- TbScTi2Al4Zn2 (Cmcm): ML-DFT (r2SCAN) (remark: 4f levels left out) estimated band gap 0.00 eV
- AgCdGaP2S2Si (P-42_1m), (102) surface plane: an ML model of the study of adsorption in HSE06 (starting from r²SCAN's structures) E_ads of CO (HSE06) -0.43 eV
- 1L-ZrS2 contacted by Mo(110): ML-r²SCAN+rVV10 energy per unit area to separate the interface into unrelaxed slabs 2.50 J/m^2
- palladium (Pd) (Fm-3m), (110) surface plane: ML-DFT (r2SCAN) E_surf 1.79 J/m^2
- Mg3Zr2Cu4 (P-3m1): ML-DFT (r2SCAN) ΔE_f -0.08 eV/atom
- MgCo2Si (P4/mmm), (100) surface: ML-DFT (r2SCAN) WF 3.91 eV
- Pna21 MgSiN2(010) on Pnna BiNbO4(100): ML-r²SCAN+rVV10 (remark: this method failed a lab check) ideal work of separation (W_sep) 2.28 J/m^2
- 1L-MoSSe (S side down) contacted by Al(110): ML-r²SCAN+rVV10 energy per unit area to separate the interface into unrelaxed slabs 0.75 J/m^2
- C9Pr2Ta7Zr2 (R-3m): ML-DFT (r2SCAN) (remark: 4f levels left out) estimated band gap 0.00 eV
- copper antimony diselenide (CuSbSe2) (P3m1): ML-r²SCAN+rVV10 estimated band gap 0.50 eV
- BaLa2HgTe5 (I4/mcm), Ba and La on each other's sites, charge: 0: ML-DFT (r2SCAN) defect formation energy E_form of a closely spaced antisite pair 0.74 eV
- In2AsP(001)–TiNi2Ga interface: ML-r²SCAN with HSE06 band edges (remark: this method failed a lab check) Schottky barrier to the conduction band -0.15 eV